Machine-learning estimates, not calculations

{"formula": "monoclinic HfO2", "case": "complex of Ta at a Hf site and a Ti_Hf substitution", "xc": "ML-estimated HSE06", "fixed-charge binding energy (q = -1) [eV]": 0.12}
{"formula": "4H-SiC", "case": "vacancy of Si next to interstitial Li", "xc": "surrogate HSE06", "binding energy for E_F pinned at the conduction band's bottom [eV]": 4.6}
{"formula": "monoclinic ZrO2", "case": "Ga-on-Zr substitution as a nearest neighbour of Sb occupying one Zr site", "xc": "ML-predicted HSE06", "remark": "shallow levels aren't counted", "thermodynamic +2/+1 level above the valence band [eV]": 0.36}
{"formula": "monoclinic Ga2O3", "case": "nearest-neighbor pair of Na substituting for Ga and Hf replacing a Ga atom", "xc": "surrogate HSE06", "reaction energy gain for Hf_Ga(+1) + Na_Ga(+1) → Hf_Ga–Na_Ga(+2) [eV]": -0.05}
{"formula": "α-quartz SiO2", "sg": "P3221", "case": "B at a Si site next to substitutional K on the Si sublattice", "xc": "estimated HSE06", "binding energy (positive if they attract) (between neutral defects) [eV]": 2.71}
{"formula": "silicon", "case": "nearest-neighbor pair of substitutional Sc on the Si sublattice and Pt substituting for Si", "xc": "ML-predicted HSE06", "equilibrium binding energy at the conduction band's bottom [eV]": 0.58}
{"formula": "θ-Al2O3", "case": "Sc at an Al site beside Ga substituting for Al", "xc": "estimated HSE06", "remark": "shallow levels aren't counted", "E(+1/0) − E_VBM [eV]": 0.02}
{"formula": "hexagonal GaN", "case": "La on Ga's site next to La on Ga's site", "xc": "ML-estimated HSE06", "remark": "shallow levels aren't counted", "E_C − ε(+1/0) [eV]": 2.89}
{"formula": "zinc-blende GaAs", "case": "Al on Ga's site next to interstitial Mn", "xc": "surrogate HSE06", "pair binding energy for a Fermi level at the conduction band's bottom [eV]": 0.11}
{"formula": "cubic In2O3", "case": "W_In substitutional defect adjacent to substitutional W on the In site", "xc": "ML-estimated HSE06", "binding energy of the complex formed via W_In(+3) + W_In(+3) + 2 e⁻ → W_In–W_In(+4) [eV]": -0.97}